Q: What does ML-DFT (r2SCAN) give for Ni$_{2}$MnCa (space group #6)?
A: The highest magnetic moment on any atom is 3.9 Bohr magnetons.

Q: What does ML-DFT (r2SCAN) give for AuPd$_{4}$Mg$_{5}$ (space group #46)?
A: The Poisson's ratio ν is 0.35.

Q: What does ML-DFT (r2SCAN) give for CuY$_{3}$SiTe$_{7}$ (space group #173)?
A: The maximum phonon gap width Δω$_{max}$ is 118 cm-1.

Q: What does ML-DFT (r2SCAN) give for a neutral missing oxygen atom in TeIn<sub>6</sub>Mn(YO<sub>3</sub>)<sub>8</sub> (space group R-3)?
A: The change in net spin moment caused by a single vacancy is 0.00 Bohr magnetons.

Q: What does ML-HSE06 with spin–orbit coupling give for In0.3125Al0.625Ga0.0625As/Si0.25Ge0.6875Sn0.0625 on GaAs(001)?
A: The estimated band gap E$_{g}$ of In$_{0.3125}$Al$_{0.625}$Ga$_{0.0625}$As is 1.8 eV.

Task: estimate the ML-r²SCAN+rVV10 result for AgLaCaSe$_{3}$ (space group #12).
Answer: average volume per atom 26 Å^3/atom

Task: estimate the ML-DFT (r2SCAN) result for Ca4FeSi2Rh4Au6 (space group R3).
Answer: reflectivity (650 nm) 56 %

Q: What does ML-r²SCAN+rVV10 give for GaBa$_{2}$GeP (space group #11)?
A: The vibrational contribution to the free energy at 1000 K is -476 meV/atom.

Task: estimate the ML-r²SCAN+rVV10 result for Tl$_{2}$Ag$_{2}$Se$_{3}$S (space group #5).
Answer: upper limit of the phonon spectrum 301 cm-1

Q: What does ML-r²SCAN+rVV10 give for AuPd$_{2}$In$_{2}$Ba$_{3}$ (space group #156)?
A: The maximum Drude plasma frequency is 4.1 eV.

Task: estimate the ML-DFT (r2SCAN) result for SnRhNiPr (space group #216).
Answer: shear-wave speed c$_{s}$ 1.7 km s⁻¹

Q: What does ML-DFT (r2SCAN) give for Ni$_{8}$Zn$_{7}$LiO$_{16}$ (space group #166)?
A: The magnitude of the spin polarisation of the Fermi-level density of states is 79 %.

Q: What does ML-DFT (r2SCAN) give for Sn$_{8}$Mg$_{5}$Y$_{2}$Ba$_{2}$ (space group #129)?
A: The imaginary part of the dielectric constant due to interband transitions at 1 eV is 18.

Q: What does ML-DFT (r2SCAN) give for InRuMg$_{2}$ (space group #11)?
A: The cohesion energy calculated with SO coupling is 3.1 eV/atom.

Q: What does ML-r²SCAN+rVV10 give for Cs2K4C6N2O3 (space group P-1)?
A: The m*$_{DOS}$ (electrons) is 2.1 m_e.

Task: estimate the ML-r²SCAN+rVV10 and r²SCAN result for BaNaSbSe$_{3}$ (space group #6).
Answer: I$_{IR}$ of the strongest band 255 km/mol

Task: estimate the ML-DFT (r2SCAN) result for La2YSrPt (space group P4/mmm).
Answer: minimum plasma frequency 2.5 eV

Task: estimate the ML-r²SCAN shifted to the HSE06 gap result for SrCaO$_{2}$H$_{2}$F$_{2}$ (space group #156).
Answer: direct-transition absorption coefficient α(589 nm) 0 per μm

Task: estimate the ML-DFT (r2SCAN) result for PtCa$_{2}$As$_{2}$ (space group #189).
Answer: imaginary part of the dielectric constant due to interband transitions at 5 eV 7.2

Task: estimate the ML-DFT (r2SCAN) result for Al$_{2}$Ga$_{2}$MgLa (space group #164).
Answer: Im(ε) at 633 nm 25

Q: What does ML-DFT (r2SCAN) give for TiRhLiO$_{4}$ (space group #129)?
A: The longitudinal wave speed c$_{L}$ is 6.7 km s⁻¹.

Task: estimate the ML-DFT (r2SCAN) result for the UCa$_{4}$ON$_{4}$(103) surface (space group #87).
Answer: estimated forbidden gap width at the crystal surface 1.1 eV

Q: What does ML-r²SCAN+rVV10 give for CdGeSiO5 (space group P2/c)?
A: The average volume per atom is 11 Å^3/atom.

Task: estimate the ML-DFT (r2SCAN) result for La10Pr3Mn12Al2Co3 (space group Pmma).
Answer: small-sphere absorption in water over the 700–1350 nm range 4.6 μm²/μm³